Fe5Ir in Cmmm by ML-GGA-PBEsol → phonon-limited resistivity at 300 K 12.7 μΩ cm
CaB₂O₄(001) grown on BeS(110) by ML-r2SCAN+rVV10 with HSE06 band edges → valence offset (film less substrate) -1.76 eV
Sc₃Ga₂Al in #65 by ML-r²SCAN → estimated band gap 0.00 eV
Re(0001) on trigonal boria-type B₂O₃(011̄1) by ML-r2SCAN+rVV10 with HSE06 band edges → electron barrier 3.37 eV
Mo₃S₄(011̄) surface in #2 by ML-RPBE → adsorption energy of N by RPBE 0.93 eV
Mo₇(PS₄)₆(010) surface in #2 by ML-r²SCAN → surface energy 0.10 J/m2
Ca4Al6O12S in I-43m by ML-r²SCAN → electronic permittivity 2.63
DySb₃Se₄S₂ in #11 by ML-r2SCAN and r2SCAN+rVV10 → electronic permittivity 11.9
BaTi₄S₈(0001) surface in #166 by ML-r²SCAN → work function 1.89 eV
a-SiO₂/a-HfO₂ heterostructure with a ternary oxide interlayer of 50 cation% Ho and 50 cation% Ti by ML-r²SCAN (remark: a learned potential made the glass; this method failed a lab check; the HfO2 is largely crystalline) → threshold shift -0.169 V
amorphous As33Te67 by an ML model of a learned potential → density 5.54 g/cm³
I4/mmm OsAl2(001) on I4/mmm Ca4P2O(001) by ML-r2SCAN+rVV10 with HSE06 band edges → valence offset (film less substrate) 1.15 eV